Approximate values from a learned model for materials that may not exist (not calculations):

When substitutional N on the O site (N_O) in gallium phosphate (P3_121, #152) is calculated with ML-HSE (remark: further charges may be stable), the transition level above valence band (+1/0) is 1.37 eV.
We ran ML-RPBE on the (100) surface of Na2BaCrO5 (I4/mcm) and found that its adsorption energy of H by RPBE is -1.35 eV.